Estimates, from a fitted model

For each compound: ML-estimated elastic constant c13 [GPa]; ML-estimated volume modulus [gigapascals]; ML-estimated formation enthalpy [eV per atom]; ML-estimated room-temperature thermal conductivity [W/(m K)]
Ti4.75Zr0.25Si3 = 63 138 -0.79 13.3
AlB2Mo5 (I4/mcm) = 170 263 -0.37 23.6
Ti2Li0.01N0.99 = 110 200 -1.4 28.1
Tm2TeO6 = 110 157 -2.9 3.75
Ca(NaO)2 = 37 72 -2.2 9.0
F2 = 2.7 4.01 -0.22 2.33
P0.04B0.96 = 67 186 -0.17 48.4
Al2AgPSe6 = 18 35.5 -0.60 0.87
Lu2Ni6Te2S15 = 35 64 -0.68 1.95
Gd0.85Y0.15 = 21 37.2 -0.09 6.9
AgBSe2 (I-42d) = 66 71 -0.17 1.03
Ti0.92Si0.08O2 = 140 191 -3.3 4.35
Hf0.52Sc0.48O1.9009 = 100 188 -3.8 2.46
Be2SnS4 = 40 57 -0.9 3.66
Si0.95Ge0.05O2 = 17 43.5 -3.1 4.72
La1.8Sr0.2NiO4 = 100 134 -3.0 2.42
Ba3PtCl3F7 = 25 38.4 -3.0 0.98
CuPbO3 = 43 54 -0.9 3.78
NiZn2 = 90 118 -0.24 79
Mg2H4WO7 = 49 71 -2.0 2.39
S2Te = 16 16.3 0.00 1.79